# Predictions of a model fitted to DFT (not simulated directly)

formula	symmetry	functional	result
WZn8Te7O32	Pmc21	ML-r²SCAN0	electronic part of the relative permittivity (εel) 3.8
KGaGeSe4	I-4	ML-HSE06	electronic part of the relative permittivity (εel) 5.1
Ag2TeBr2	P-3m1	ML-HSEsol	electronic part of the relative permittivity (εel) 5.9
V6Al2SrGe3O25	Pnma	ML-HSE06	electronic part of the relative permittivity (εel) 3.4
CrGd2SiO8	I-4	ML-HSE06	electronic part of the relative permittivity (εel) 4.2
CrCoRbF6	C2/m	ML-HSE06	electronic part of the relative permittivity (εel) 2.2
GaCuK2S3	C2/m	ML-r2SCAN	electronic part of the relative permittivity at the r²SCAN level 4.3
Bi9N7O9F48	R3	ML-HSE06	electronic part of the relative permittivity (εel) 2.3
K2Sb4O11	C2/m	ML-r2SCAN	electronic part of the relative permittivity at the r²SCAN level 3.2
germanium diarsenide	Pmc21	ML-HSE06	electronic part of the relative permittivity (εel) 11
BiCa2OF5	P42/nmc	ML-r2SCAN	electronic part of the relative permittivity at the r²SCAN level 2.9
MoMg2BaN4	Pmn21	ML-r2SCAN	electronic part of the relative permittivity (εel) 5.2